{"formula": "Zn3NaK2As3", "sg": "F-43m, no. 216", "case": "temperature: 300 K", "xc": "ML-DFT (r2SCAN)", "Γ_4ph as a percentage of Γ_total for heat-carrying phonons": 10.8}